Estimates, from a fitted model

Each compound, then its ML-estimated atomic volume [Å³]
Cs6Ba2Mg9Al4O20: 15.5
FeAs2O6: 10.1
lithium indium tin selenide (Li2In2SnSe6): 26
Rb2Bi2Te3O9F2: 17.3
calcium terbium cobalt oxide (Ca0.55Tb1.45CoO4): 12.1
Eu-Ni-In-Al compound EuNiInAl3: 19.3
LaTaSe0.2Te0.8O6: 14.4
tetragonal erbium rhodium germanide (ErRh9Ge4) [I4/mcm]: 14.8
SmY6P2NO18: 12.7
neodymium strontium zinc oxide (Nd2SrZnO5): 14.1
HgBr4Cl2O6: 22
rhombohedral BaSiH2O4 [R-3]: 12.0
Ce-Lu compound CeLu: 32
Tb3Zr2H6OF14: 11.4
rhenium bismuth oxide (ReBi3O8): 14.6
rubidium tantalum rhenium fluoride (Rb6TaRe3F23): 16.7
Ba4As4Sn: 34
CsYSe2: 32
ordered AgI0.5Br0.5: 30
SrAsF5: 15.1
Ce-Er-Pt-W compound CeEr3Pt6W7: 18.1
Ca-In compound Ca5In3: 33
CoH18CSeN7F2: 9.2
H8PdC3IN: 12.0